Neural-network predictions for real and hypothetical materials:

(Ta2O5)0.361(ZrO2)0.639 glass was studied in ML-r2SCAN+rVV10 (remark: a learned potential made the glass), where its Young's modulus equals 112 GPa.

the a-Ga0.7Ti0.3O1.2N0.3/GaN insulator-semiconductor interface was studied in ML-r2SCAN with hybrid band edges (remark: a learned potential made the glass; this method failed a lab check), where its conduction band discontinuity (Ga0.7Ti0.3O1.2N0.3 relative to GaN) equals 0.85 eV.